Surrogate-model predictions

Formula; Method; Remark; Result
Hf3Si2(100) [P4/mbm] deposited on Pd7Se4(010) [P2_12_12]; ML-predicted r²SCAN+rVV10; -; work of separation (WoS) 4 J m-2
Pt3Sn(111)/sodium fluoride (110); ML-predicted r²SCAN+rVV10; this method failed a lab check: a work of adhesion's change between two substrates; interfacial cleavage energy 0.8 J m-2
SrMg2Sb2(0001) [P-3m1] deposited on barium zirconate (110) [Pm-3m]; ML-predicted r²SCAN+rVV10; -; work of separation (WoS) 1 J m-2
MgPd(110) [Pm-3m] deposited on thallium fluoride (100) [Pbcm]; ML-predicted r²SCAN+rVV10; this method failed a lab check: work of separation; work of separation (WoS) 0.7 J m-2
molybdenum monoboride (001) [I4_1/amd] deposited on barium titanate (11-20) [R3m]; ML-predicted r²SCAN+rVV10; this method failed a lab check: work of separation; work of separation (WoS) 1.3 J m-2
YIr2(110) [Fd-3m] deposited on BiAlO3(11-20) [R3c]; ML-predicted r²SCAN+rVV10; this method failed a lab check: work of separation; work of separation (WoS) 3.1 J m-2
Pmmn Cu3Al(100) on Fm-3m HfO2(110); ML-predicted r²SCAN+rVV10; this method failed a lab check: work of separation; work of separation (WoS) 1.4 J m-2
P63/mmc Ti(10-11) on I4/m Nb5Te4(100); ML-predicted r²SCAN+rVV10; -; work of separation (WoS) 1.9 J m-2